{"compound": "ThNi2(10-10)/CaTiSiO5(100) stack", "method": "ML-r²SCAN+rVV10 with HSE06 band edges", "remark": "this method failed a lab check", "Schottky barrier height for electrons [eV]": 0.42}
{"compound": "rhombohedral Pd3ZnIn3", "space_group": "R-3m", "method": "ML-r2SCAN", "ΔEf [eV atom⁻¹]": -0.50}
{"compound": "film of Ni(111) on Si(110)", "method": "ML-r²SCAN+rVV10", "remark": "this method failed a lab check", "work of separation [J/m2]": 3.88}
{"compound": "glassy SiHfNbOx (Si:Hf:Nb = 63:31:6)", "method": "ML-r²SCAN+rVV10", "remark": "a learned potential made the glass", "formation energy relative to the pure elements [eV atom⁻¹]": -3.16}
{"compound": "rhombohedral RbCeS2", "space_group": "R-3m", "method": "ML-r²SCAN+rVV10", "remark": "without LO-TO splitting", "maximum zone-center phonon frequency (no LO-TO splitting) [cm-1]": 251}
{"compound": "Lu4Se3", "space_group": "I-43d", "method": "ML-r²SCAN+rVV10", "B0 [GPa]": 85}
{"compound": "film of ZnSiO3(100) on hexagonal CdS(10-10)", "method": "ML-r²SCAN+rVV10", "remark": "this method failed a lab check", "work of separation [J/m2]": 1.00}
{"compound": "tetragonal YKF4(101) surface", "space_group": "P4/mmm", "method": "ML-r2SCAN", "valence band maximum below the vacuum level [eV]": 8.15}
{"compound": "Ba2FeCrO5", "space_group": "Pmc21", "system": "(110) surface", "method": "ML-r²SCAN+rVV10", "valence band maximum below the vacuum level [eV]": 3.46}
{"compound": "Zn4SnPdF12", "space_group": "P1", "method": "ML-r2SCAN", "mh [m0]": 10.3}
{"compound": "interface of AlP1−xSbx (x = 0.3125) with In0.25Al0.75As0.75P0.25, pseudomorphic on AlP0.9375Sb0.0625(001)", "method": "ML-HSE06 + SOC", "remark": "this method failed a lab check", "band offset VBM(AlP0.6875Sb0.3125) − VBM(In0.25Al0.75As0.75P0.25) [eV]": 0.32}
{"compound": "t-ZrO2(001) on top of Ca2ZnN2(001)", "method": "ML-r²SCAN+rVV10 with HSE06 band edges", "band offset VBM(ZrO2) − VBM(Ca2ZnN2) [eV]": -4.42}